Machine-learning estimates, not calculations

Formula & Functional & Remark & Work of separation W_sep [J/m²] \\
\hline
Co2MnSi(110) on a W5Si3(110) substrate & ML-predicted r²SCAN+rVV10 & - & 4.11 \\
Ti5Se4(100) on a RbNdO2(0001) substrate & ML-predicted r²SCAN+rVV10 & this method failed a lab check: work of separation & 0.35 \\
MgMoN2(10-10) on a rhombohedral GeTe(11-20) substrate & ML-predicted r²SCAN+rVV10 & - & 1.28 \\
PbBr2(001) on a RbHoSe2(10-14) substrate & ML-predicted r²SCAN+rVV10 & - & 0.44 \\
Ni(001)/rock salt-type LiCl(001) interface & ML-predicted r²SCAN+rVV10 & this method failed a lab check: a work of adhesion's change between two substrates & 0.61 \\
Mo(111) on a TiSi2(021) [Cmcm] substrate & ML-predicted r²SCAN+rVV10 & - & 4.42 \\
Pm-3n Nb3Pt(110) on C2221 Y3TaO7(010) & ML-predicted r²SCAN+rVV10 & this method failed a lab check: work of separation & 2.64 \\
Li3NbO4(100) on a MgS(100) substrate & ML-predicted r²SCAN+rVV10 & - & 0.57 \\
In2S3(001) on a CsPbF3(100) substrate & ML-predicted r²SCAN+rVV10 & - & 0.56 \\
Pt2Te3(0001) on a hexagonal C(0001) substrate & ML-predicted r²SCAN+rVV10 & - & 0.3 \\
PdCu3(110) on a Bi2Se3(0001) substrate & ML-predicted r²SCAN+rVV10 & this method failed a lab check: work of separation & 1.26 \\
AgMg(110)/Hf-terminated orthorhombic perovskite-type SrHfO3(010) interface & ML-predicted r²SCAN+rVV10 & this method failed a lab check: a work of adhesion's change between two substrates & 1.07 \\
Na(110)/Mo-terminated A15-type Mo3Si(001) interface & ML-predicted r²SCAN+rVV10 & this method has passed no lab check, and failed one on pairs that react & 1.34 \\
PtGe2(110) on a TbHg(110) substrate & ML-predicted r²SCAN+rVV10 & - & 2.11 \\
Sr(0001) on a V6Si5(011) substrate & ML-predicted r²SCAN+rVV10 & - & 1.84 \\
Ru(10-11) on a Zn(0001) substrate & ML-predicted r²SCAN+rVV10 & - & 3.8 \\